Surrogate-model predictions

- PtSn(10-10)/ScGe(010) interface: ML-r²SCAN+rVV10 ideal work of separation (W_sep) 1.94 J/m2
- SrRuO3(100)/Sn(100) interface: ML-r²SCAN+rVV10 ideal work of separation (W_sep) 1.45 J/m2
- YPt2(100)/ZnAl2Se4(100) interface: ML-r²SCAN+rVV10 (remark: this method failed a lab check: work of separation) ideal work of separation (W_sep) 1.23 J/m2
- I-4 Cu2ZnSnS4(001) on I4/m XeIF7(001): ML-r²SCAN+rVV10 ideal work of separation (W_sep) 0.41 J/m2
- Ta2Se(001)/MoB(001) interface: ML-r²SCAN+rVV10 ideal work of separation (W_sep) 0.68 J/m2
- V(100)/Nb3B2(100) interface: ML-r²SCAN+rVV10 ideal work of separation (W_sep) 5.13 J/m2
- Pnnm Zr2Se(010) on Immm Nb3B4(101): ML-r²SCAN+rVV10 ideal work of separation (W_sep) 3.91 J/m2
- Hf2Si(101)/Ti3SiC2(0001) interface: ML-r²SCAN+rVV10 ideal work of separation (W_sep) 3.71 J/m2
- Pt2Si3(0001)/β-Co(100) interface: ML-r²SCAN+rVV10 ideal work of separation (W_sep) 3.72 J/m2
- NbSe3(10-1)/LaH2(111) interface: ML-r²SCAN+rVV10 ideal work of separation (W_sep) 1.56 J/m2
- ZrTe2(0001)/BaCu4S3(010) interface: ML-r²SCAN+rVV10 (remark: this method failed a lab check: work of separation) ideal work of separation (W_sep) 0.48 J/m2
- LaZn5(11-21)/TaSi2(10-11) interface: ML-r²SCAN+rVV10 ideal work of separation (W_sep) 2.64 J/m2
- Lu2WO6(100)/HfSe3(001) interface: ML-r²SCAN+rVV10 ideal work of separation (W_sep) 0.37 J/m2
- TiSb2(101)/ZnV2O6(10-1) interface: ML-r²SCAN+rVV10 (remark: this method failed a lab check: work of separation) ideal work of separation (W_sep) 1.1 J/m2
- CoAl(110)–α-cristobalite-structured SiO2(101) interface: ML-r²SCAN+rVV10 (remark: this method failed a lab check: a work of adhesion's change between two substrates) separation work 0.33 J/m2
- SmRh(111)/NbSe2(0001) interface: ML-r²SCAN+rVV10 ideal work of separation (W_sep) 2.18 J/m2
- SrGa2Te4(110)/Mg2Si(111) interface: ML-r²SCAN+rVV10 ideal work of separation (W_sep) 0.59 J/m2
- CuTe(001)/TaO2(110) interface: ML-r²SCAN+rVV10 ideal work of separation (W_sep) 0.45 J/m2
- RuSb2(110)/CaGe2O5(100) interface: ML-r²SCAN+rVV10 ideal work of separation (W_sep) 0.54 J/m2
- Fm-3m RbH(110) on I-42d CuInTe2(110): ML-r²SCAN+rVV10 ideal work of separation (W_sep) 1.01 J/m2
- SnS2(0001)/cubic GaN(100) interface: ML-r²SCAN+rVV10 ideal work of separation (W_sep) 1.95 J/m2
- TaC(100)/MgH2(101) interface: ML-r²SCAN+rVV10 (remark: this method failed a lab check: work of separation) ideal work of separation (W_sep) 1.71 J/m2
- Fm-3m Ir(110) on Pnma Ni2Ge(100): ML-r²SCAN+rVV10 ideal work of separation (W_sep) 4.66 J/m2
- Fd-3m C(111) on P42/mnm MnF2(100): ML-r²SCAN+rVV10 ideal work of separation (W_sep) 0.96 J/m2